ML estimates for known or invented materials (not first-principles results)

With ML-r²SCAN+U, we obtain for Be₃Co(SeO₃)₄ [I4₁/a, tetragonal] a κL,min of 1.01 W m-1 K-1.
With ML-r²SCAN, we obtain for HfZr₆Ti₂B₉ [C2/m, monoclinic] (remark: probably metallic, and in good metals electrons carry most of the heat) a κL,min of 1.75 W m-1 K-1.
With ML-r²SCAN, we obtain for TiCo₆Ga₆ [Immm, orthorhombic] (remark: probably metallic, and in good metals electrons carry most of the heat) a κL,min of 1.19 W m-1 K-1.
Calculations on In₂PtAuN [P4/mmm, tetragonal] with ML-r²SCAN (remark: probably metallic, and in good metals electrons carry most of the heat) yield a κL,min of 0.641 W m-1 K-1.
With ML-r²SCAN, we obtain for La₂RhGaOs₂O₂ [P4̄m2, tetragonal] (remark: probably metallic, and in good metals electrons carry most of the heat) a κL,min of 0.722 W m-1 K-1.
With ML-r²SCAN+rVV10, we obtain for La₉Mg₄Si₆Bi₂Pd [P4̄m2, tetragonal] (remark: probably metallic, and in good metals electrons carry most of the heat) a κL,min of 0.578 W m-1 K-1.
With ML-r²SCAN, we obtain for Fr₂Al₂GeSb₂O₈ [C2, monoclinic] a κL,min of 0.541 W m-1 K-1.
Calculations on Au₂Ag₃Zn₄Sn [P4̄m2, tetragonal] with ML-r²SCAN (remark: probably metallic, and in good metals electrons carry most of the heat) yield a κL,min of 0.511 W m-1 K-1.
With ML-r²SCAN, we obtain for Y₅Al₁₅Ga₆Ge₄ [Fm3̄m, cubic] (remark: probably metallic, and in good metals electrons carry most of the heat) a κL,min of 0.91 W m-1 K-1.
With ML-r²SCAN, we obtain for Sr₂CoZnN [P4/mmm, tetragonal] (remark: probably metallic, and in good metals electrons carry most of the heat) a κL,min of 0.719 W m-1 K-1.
Calculations on La₂IrPdAu [P4/nmm, tetragonal] with ML-r²SCAN (remark: probably metallic, and in good metals electrons carry most of the heat) yield a κL,min of 0.448 W m-1 K-1.
Calculations on LiAg₂SbSeS₃ [Pc, monoclinic] with ML-r²SCAN yield a κL,min of 0.458 W m-1 K-1.
Calculations on Y2Zn10As3Pd5 [Pmm2] with ML-r²SCAN (remark: probably metallic, and in good metals electrons carry most of the heat) yield a κL,min of 0.765 W m-1 K-1.
Calculations on W3CuN [Pm-3m] with ML-r²SCAN (remark: probably metallic, and in good metals electrons carry most of the heat) yield a κL,min of 1.14 W m-1 K-1.
With ML-r²SCAN, we obtain for Sn₅Te₄Se [R3̄m, rhombohedral] a κL,min of 0.457 W m-1 K-1.
Calculations on Zr₂NiPt [Fm3̄m, cubic] with ML-r²SCAN (remark: probably metallic, and in good metals electrons carry most of the heat) yield a κL,min of 0.622 W m-1 K-1.
With ML-r²SCAN, we obtain for VW5Ti4 [P4/mmm] (remark: probably metallic, and in good metals electrons carry most of the heat) a κL,min of 0.817 W m-1 K-1.
Calculations on KVHSe₂O₇ [P2₁/m, monoclinic] with ML-r²SCAN+U yield a κL,min of 0.88 W m-1 K-1.
Calculations on MgTe6O13 [R-3] with ML-r²SCAN yield a κL,min of 0.823 W m-1 K-1.
Calculations on ZnRuTe₄ [P2₁2₁2₁, orthorhombic] with ML-r²SCAN yield a κL,min of 0.531 W m-1 K-1.
With ML-r²SCAN, we obtain for Zr4GaN2S [P-6m2] (remark: probably metallic, and in good metals electrons carry most of the heat) a κL,min of 1.29 W m-1 K-1.
Calculations on La3Cr2Rh2 [C2/m] with ML-r²SCAN (remark: probably metallic, and in good metals electrons carry most of the heat) yield a κL,min of 0.482 W m-1 K-1.
With ML-r²SCAN, we obtain for CaTm2CrC3 [Cmcm] (remark: probably metallic, and in good metals electrons carry most of the heat) a κL,min of 0.98 W m-1 K-1.
Calculations on Y₂Pt₄SnP₃ [P4̄m2, tetragonal] with ML-r²SCAN (remark: probably metallic, and in good metals electrons carry most of the heat) yield a κL,min of 0.594 W m-1 K-1.
Calculations on Pr₃Y₃Lu₃Al₃PdPt₂ [Fm3̄m, cubic] with ML-r²SCAN (remark: probably metallic, and in good metals electrons carry most of the heat) yield a κL,min of 0.519 W m-1 K-1.
Calculations on Ti₂Zn₂CoNi₉Pt₂ [P4̄m2, tetragonal] with ML-r²SCAN (remark: probably metallic, and in good metals electrons carry most of the heat) yield a κL,min of 1.21 W m-1 K-1.
Calculations on LaNiAgSn₂ [P4/nmm, tetragonal] with ML-r²SCAN (remark: probably metallic, and in good metals electrons carry most of the heat) yield a κL,min of 0.598 W m-1 K-1.
Calculations on Y₅TlAl₄ [P4/mmm, tetragonal] with ML-r²SCAN (remark: probably metallic, and in good metals electrons carry most of the heat) yield a κL,min of 0.642 W m-1 K-1.
Calculations on Ti₂O₃(TeO₃) [P1, triclinic] with ML-r²SCAN+rVV10 yield a κL,min of 1.24 W m-1 K-1.
Calculations on Sc₃ReO₇ [C222₁, orthorhombic] with ML-r²SCAN yield a κL,min of 1.67 W m-1 K-1.
Calculations on Sc₃ZnLa₄ [Immm, orthorhombic] with ML-r²SCAN (remark: probably metallic, and in good metals electrons carry most of the heat) yield a κL,min of 0.436 W m-1 K-1.
With ML-r²SCAN+rVV10, we obtain for SrSSb2 [R-3m] (remark: probably metallic, and in good metals electrons carry most of the heat) a κL,min of 0.464 W m-1 K-1.